Estimated by a model fitted to DFT

Q: What does ML-predicted r²SCAN+rVV10 give for MgCu2-type YPt2(110) with a hexagonal Pm(0001) overlayer?
A: The ideal work of separation (W_sep) is 3.16 J m-2.

Q: What does ML-predicted r²SCAN+rVV10 give for cubic Rb2Se(110) with a rhombohedral MnTiO3(01-12) overlayer?
A: The ideal work of separation (W_sep) is 0.6 J m-2.

Task: estimate the ML-predicted r²SCAN+rVV10 result for P4/mmm FePt(001) on I-42d AgGaSe2(110) (remark: this method failed a lab check: work of separation).
Answer: ideal work of separation (W_sep) 2.27 J m-2

Q: What does ML-predicted r²SCAN+rVV10 give for Immm Nb3B4(001) on F-43m ZnS(110) (remark: this method failed a lab check: work of separation)?
A: The ideal work of separation (W_sep) is 2.25 J m-2.